Predictions of a model fitted to DFT for materials that may not exist (not simulated directly)

Formula  Space group  Case  Theory  E_ads(S) from HSE06+D4 [eV]
Nb2V2W  Cmcm  (170) slab  an ML model of the study of adsorption in HSE06+D4 (starting from r2SCAN's structures)  -3.76